Machine-learning estimates, not calculations

NbGa3(001) (I4/mmm) on a Ta2B(101) (I4/mcm) substrate; ML-estimated r2SCAN+rVV10; work of separation: 3.97 J/m²
Zr2Se(010) (Pnnm) on a ZnCl2(100) (Pna21) substrate; ML-estimated r2SCAN+rVV10 (remark: this method failed a lab check: work of separation); work of separation: 1.61 J/m²
P6/mmm TiB2(10-12) on Pm-3m NiAl(110); ML-estimated r2SCAN+rVV10; work of separation: 3.2 J/m²
P4/nmm SnO(001) on P-4m2 AlInAs2(001) [zincblende (100)]; ML-estimated r2SCAN+rVV10; work of separation: 0.3 J/m²
Ti3AlC2(0001) (P63/mmc) on a BN(0001) (P63/mmc) substrate; ML-estimated r2SCAN+rVV10 (remark: this method failed a lab check: work of separation); work of separation: 1.16 J/m²
ZrAl3(001) (I4/mmm) on a LuS(100) (Fm-3m) substrate; ML-estimated r2SCAN+rVV10; work of separation: 1.59 J/m²
I4/mmm WSi2(101) on P63/mmc Zr(10-10); ML-estimated r2SCAN+rVV10; work of separation: 4.18 J/m²
Ru(0001) (P63/mmc) on a Li3N(10-10) (P6/mmm) substrate; ML-estimated r2SCAN+rVV10 (remark: this method failed a lab check: work of separation); work of separation: 1.61 J/m²
Sr4As2O(001) (I4/mmm) on a Ba2ZrS4(001) (I4/mmm) substrate; ML-estimated r2SCAN+rVV10; work of separation: 1.14 J/m²
ThIr5(0001) (P6/mmm) on an YRh2(111) (Fd-3m) substrate; ML-estimated r2SCAN+rVV10; work of separation: 5.86 J/m²
TaO2(110) (P42/mnm) on a CoPt(100) (P4/mmm) substrate; ML-estimated r2SCAN+rVV10; work of separation: 1.99 J/m²
Co(0001) (P63/mmc) on a MnPd(110) (P4/mmm) substrate; ML-estimated r2SCAN+rVV10; work of separation: 3.78 J/m²